# Values estimated by a neural network for known or invented materials

## orthorhombic Ag2GeS3(100) contacted by orthorhombic Pd7Se4(100)
ML-r2SCAN+rVV10 with HSE06 band edges results
remark: this method failed a lab check
electron barrier: 0.6 eV

## Pm-3m LaPd3(111) on P-3m1 CaZn2As2(10-11)
ML-r2SCAN+rVV10 with HSE06 band edges results
remark: this method failed a lab check
electron barrier: 0.9 eV